Approximate values from a learned model for known or invented materials (not simulated directly)

When FeAl6 (001) (Cmcm) with a SrBr2 (001) (P4/n) overlayer is calculated with ML-r2SCAN+rVV10 (remark: this method failed a lab check), the ideal work of separation is 0.52 J/m2.
When a stack of two Al2Ge2O5(OH)4 monolayers is calculated with ML-r2SCAN+rVV10 (remark: this method failed a lab check), the W_sep is 0.402 J/m2.
When amorphous Al2O3–Y2O3–ZrO2–TiO2 (47.1 mol% Al2O3, 21 mol% Y2O3, 25.2 mol% ZrO2, 6.7 mol% TiO2) is calculated with ML-r2SCAN+rVV10 (remark: a learned potential made the glass), the mass density (ρ) is 4.17 g/cm³.
We ran ML-DFT (r2SCAN) on amorphous Nb44Zr37Mo19 oxide (remark: a learned potential made the glass) and found that its low-frequency dielectric constant is 20.2.
We ran ML-HSE06 + SOC on Hg0.25Cd0.75S0.0625Te0.9375/CdTe on CdTe(110) (remark: this method failed a lab check) and found that its valence-band offset (Hg0.25Cd0.75S0.0625Te0.9375 minus CdTe) is 0.11 eV.
When SrH2 (001) (Pnma) with a BaTe (100) (Fm-3m) overlayer is calculated with ML-r2SCAN+rVV10 (remark: this method failed a lab check), the ideal work of separation is 0.53 J/m2.
We ran ML-r2SCAN+rVV10 on amorphous Sc10Sb32Te54Se4 (at.%) (remark: a learned potential made the glass) and found that its Young's modulus (Y) is 23.0 GPa.
We ran ML-r2SCAN+rVV10 on BaZrTe (space group P-6m2) and found that its plasma frequency is 1.55 eV.
When BeGa3Ag2GeS7 (space group I41/a) is calculated with ML-DFT (r2SCAN), the optical dielectric constant is 7.12.
We ran an ML model of a dielectric-dependent hybrid + SOC on the NaTaO3/CaSn0.5Ge0.5O3 interface, (001) orientation, at the in-plane lattice constant of LaGaO3 (remark: this method failed a lab check) and found that its valence-band offset (NaTaO3 minus CaSn0.5Ge0.5O3) is 0.19 eV.
We ran ML-r2SCAN+rVV10 on MnO2 (100) (P42/mnm) with a Li2O (111) (Fm-3m) overlayer (remark: this method failed a lab check) and found that its ideal work of separation is 0.79 J/m2.
We ran ML-DFT (r2SCAN) on Zr2In3 (space group Fdd2) and found that its plasma frequency is 2.85 eV.